Estimates for ideal, clean interfaces

formula  method  work of separation W_sep [J/m2]
Pbcn Mo₂C(010)/Fd3̄m YRh₂(110) interface  surrogate r2SCAN+rVV10  4.08
R3̄m RbHoSe₂(0001)/Pnma NdBO₃(101) interface  surrogate r2SCAN+rVV10  0.29